Estimates for ideal, clean interfaces

{"compound": "P4/mbm YB4(110)/R-3m GaGeTe(0001) interface", "method": "surrogate r2SCAN+rVV10", "remark": "this method failed a lab check: work of separation", "W_sep [J/m2]": 0.98}
{"compound": "Pm-3m LaPb3(111)/Cmcm BaZnOS(110) interface", "method": "surrogate r2SCAN+rVV10", "remark": "this method failed a lab check: work of separation", "W_sep [J/m2]": 1.08}
{"compound": "P21/c SrBiO3(010)/R3m GeTe(11-20) interface", "method": "surrogate r2SCAN+rVV10", "W_sep [J/m2]": 1.45}
{"compound": "I4/mmm WSi2(001)/P63/mcm Zr5Ge3(10-10) interface", "method": "surrogate r2SCAN+rVV10", "W_sep [J/m2]": 4.17}
{"compound": "Fd-3m SrPd2(100)/Fm-3m LiH(100) interface", "method": "surrogate r2SCAN+rVV10", "remark": "this method failed a lab check: work of separation", "W_sep [J/m2]": 1.37}
{"compound": "Cmcm CrB(111)/Fm-3m MgO(100) interface", "method": "surrogate r2SCAN+rVV10", "remark": "this method failed a lab check: work of separation", "W_sep [J/m2]": 0.74}
{"compound": "P6/mmm YCu5(10-10) on P42/mcm AgTaF6(001)", "method": "surrogate r2SCAN+rVV10", "remark": "this method failed a lab check: work of separation", "W_sep [J/m2]": 1.71}
{"compound": "Pm-3m NbIr3(110)/Pm-3m LaZn(100) interface", "method": "surrogate r2SCAN+rVV10", "W_sep [J/m2]": 4.51}
{"compound": "Pbam Pb3O4(100)/Pcca BiGaO3(100) interface", "method": "surrogate r2SCAN+rVV10", "W_sep [J/m2]": 0.73}
{"compound": "Pm-3m YZn(111)/Pbcn FeAl3Si2(001) interface", "method": "surrogate r2SCAN+rVV10", "W_sep [J/m2]": 3.04}
{"compound": "I4/mmm MoSi2(001) on C2/c MgGeO3(110)", "method": "surrogate r2SCAN+rVV10", "remark": "this method failed a lab check: work of separation", "W_sep [J/m2]": 1.16}
{"compound": "I4/m Ta4N5(100)/Pnma Ru2Si(100) interface", "method": "surrogate r2SCAN+rVV10", "W_sep [J/m2]": 3.83}
{"compound": "Pm-3m NbIr3(111)/P63/mmc GaSe(0001) interface", "method": "surrogate r2SCAN+rVV10", "remark": "this method failed a lab check: work of separation", "W_sep [J/m2]": 1.16}
{"compound": "I4/mmm NbGa3(001)/P-6m2 WC(11-20) interface", "method": "surrogate r2SCAN+rVV10", "W_sep [J/m2]": 3.74}
{"compound": "Pm-3m NbIr3(111)/P63/mmc Ta4AlC3(0001) interface", "method": "surrogate r2SCAN+rVV10", "W_sep [J/m2]": 5.67}
{"compound": "Pnma Fe3C(010) on P63/mmc AlTi4N3(0001)", "method": "surrogate r2SCAN+rVV10", "W_sep [J/m2]": 4.97}
{"compound": "Pm-3m SrTl(111)/Fmmm Cs2P3(001) interface", "method": "surrogate r2SCAN+rVV10", "remark": "this method failed a lab check: work of separation", "W_sep [J/m2]": 0.27}
{"compound": "P4/mmm TiAl(101)/Im-3m Ta(100) interface", "method": "surrogate r2SCAN+rVV10", "W_sep [J/m2]": 3.62}
{"compound": "Pt3Sn(111)/diamond-type C(110) stack", "method": "surrogate r2SCAN+rVV10", "remark": "this method failed its lab check", "W_sep [J/m2]": 3.09}
{"compound": "P63/mmc V2AlC(0001) on Pbam Y4C5(010)", "method": "surrogate r2SCAN+rVV10", "W_sep [J/m2]": 4.64}
{"compound": "Pm-3n W(110) on Pnma Ca2GeO4(100)", "method": "surrogate r2SCAN+rVV10", "remark": "this method failed a lab check: work of separation", "W_sep [J/m2]": 1.73}
{"compound": "Mg(0001)/B-terminated ZrB2(0001) stack", "method": "surrogate r2SCAN+rVV10", "remark": "this method has passed no lab check, and failed one on pairs that react", "W_sep [J/m2]": 4.01}
{"compound": "P6/mmm LaGa2(0001)/I4/mmm Ba4As2O(001) interface", "method": "surrogate r2SCAN+rVV10", "remark": "this method failed a lab check: work of separation", "W_sep [J/m2]": 1.06}
{"compound": "P63mc CdS(11-20)/P21/m Zn3Mo2O9(101) interface", "method": "surrogate r2SCAN+rVV10", "W_sep [J/m2]": 0.47}
{"compound": "I4/mcm Ir3Si(101) on R-3c LaAlO3(0001)", "method": "surrogate r2SCAN+rVV10", "remark": "this method failed a lab check: work of separation", "W_sep [J/m2]": 1.39}
{"compound": "I41/amd YSi2(001)/P63mc KSnAs(10-10) interface", "method": "surrogate r2SCAN+rVV10", "remark": "this method failed a lab check: work of separation", "W_sep [J/m2]": 0.8}
{"compound": "Pm-3m HfIr3(111)/R-3 ScCl3(0001) interface", "method": "surrogate r2SCAN+rVV10", "remark": "this method failed a lab check: work of separation", "W_sep [J/m2]": 0.45}
{"compound": "Pm-3m SrZrO3(110) on C2/m Ga2O3(100)", "method": "surrogate r2SCAN+rVV10", "W_sep [J/m2]": 1.12}
{"compound": "I4/mmm In(110) on Fm-3m CaSe(100)", "method": "surrogate r2SCAN+rVV10", "remark": "this method failed a lab check: work of separation", "W_sep [J/m2]": 0.44}
{"compound": "P21/c Pd7Se2(001)/Fm-3m RbBr(100) interface", "method": "surrogate r2SCAN+rVV10", "remark": "this method failed a lab check: work of separation", "W_sep [J/m2]": 0.42}
{"compound": "I-42m Cu2CdSiTe4(110)/I-42m Cu2CdGeTe4(110) interface", "method": "surrogate r2SCAN+rVV10", "W_sep [J/m2]": 1.21}
{"compound": "Pm-3m ScRh3(110)/Im-3m Nb(100) interface", "method": "surrogate r2SCAN+rVV10", "W_sep [J/m2]": 5.2}